| crystal | symmetry | theory | lowest-energy plasmon [eV] |
|---|---|---|---|
| hexagonal Zr₃Co₂PtIn₃ | #189 | ML-DFT (r2SCAN) | 14.2 |
| monoclinic Ba₄Sr₄MgCd₃Sn₄ | #12 | ML-DFT (r2SCAN) | 9.8 |
| hexagonal TbNi₆In₆ | #191 | ML-DFT (r2SCAN) | 13.0 |
| tetragonal LaTaPd | #129 | ML-DFT (r2SCAN) | 12.0 |
| rhombohedral MgRh₂Ni₉ | #148 | ML-DFT (r2SCAN) | 10.7 |
| cubic TiMnZn₃CoNi₇ | #216 | ML-DFT (r2SCAN) | 13.0 |
| hexagonal SrMn₃AlCo | #191 | ML-DFT (r2SCAN) | 12.4 |
| tetragonal RbNb₅Ga₉ | #139 | ML-DFT (r2SCAN) | 15.0 |
| W3PdGa5 | Amm2 | ML-DFT (r2SCAN) | 18.6 |
| tetragonal Pt₄Rh₃As | #139 | ML-DFT (r2SCAN) | 22.7 |
| Ta2NiSb2 | C2/m | ML-DFT (r2SCAN) | 19.2 |
| monoclinic MgIn₅S₈ | #4 | ML-DFT (r2SCAN) | 0.8 |